Predictions of a model fitted to DFT (not first-principles results)

Ni4PdFe [No. 12] / ML-r2SCAN / atomic volume 11.5 Å³ per atom
Sc4Mg3Al [R-3m] / ML-r2SCAN / atomic volume 22.2 Å³ per atom
Zr2Se [I-4] / ML-r2SCAN / atomic volume 20.8 Å³ per atom
Zn6AgPt5 [No. 65] / ML-r2SCAN / atomic volume 14.3 Å³ per atom
ordered FrYTe0.5S1.5 [No. 59] / ML-r²SCAN+rVV10 / atomic volume 32.5 Å³ per atom
YAuMo [P-62m] / ML-r2SCAN / atomic volume 20.3 Å³ per atom
MoNbZrS5 [No. 107] / ML-r²SCAN+rVV10 / atomic volume 18.7 Å³ per atom
La3Ni3Ir [Cmcm] / ML-PBEsol / atomic volume 20.2 Å³ per atom